LiPN2 [I-42d]; ML-r2SCAN; Debye temperature from the first moment of the phonon density of states: 1114 K
Y2PIrO6 [R3]; ML-r2SCAN+U; Debye temperature from the first moment of the phonon density of states: 741 K
MnZn₃Te₄ [P-43m]; ML-r2SCAN; Debye temperature from the first moment of the phonon density of states: 240 K
Al₂ZnTe₄ [P-42m]; ML-r2SCAN+rVV10; Debye temperature from the first moment of the phonon density of states: 305 K
Mn₂YSrO₅ [P4/nmm]; ML-r2SCAN+U; Debye temperature from the first moment of the phonon density of states: 567 K
Au₆Mo₆Hf [P6/mmm]; ML-r2SCAN; Debye temperature from the first moment of the phonon density of states: 269 K
Ta₂TiO₇ [Cm]; ML-r2SCAN; Debye temperature from the first moment of the phonon density of states: 726 K
InZn₂ScRb₂Te₆ [Cmc2₁]; ML-r2SCAN+rVV10; Debye temperature from the first moment of the phonon density of states: 203 K
Mn₂Ca₃O₆ [I4/mmm]; ML-r2SCAN+U; Debye temperature from the first moment of the phonon density of states: 625 K
Ga₁₆Ir₇Zr₆ [Fm-3m]; ML-r2SCAN; Debye temperature from the first moment of the phonon density of states: 290 K
Mn₂BaAs₂ [I4/mmm]; ML-r2SCAN; Debye temperature from the first moment of the phonon density of states: 274 K
IrMo [Immm]; ML-r2SCAN; Debye temperature from the first moment of the phonon density of states: 321 K